Output of a DFT surrogate for real and hypothetical materials (not first-principles results).

Calculations on Zr4NbVAs2N7O7 (P1) with ML-r2SCAN+U yield a magnetic moment of 0.01 Bohr magnetons per atom.
With ML-r2SCAN meta-GGA, we obtain for orthorhombic AuNSi$_3$ (Cmcm, no. 63) a magnetic moment of 0.00 Bohr magnetons per atom.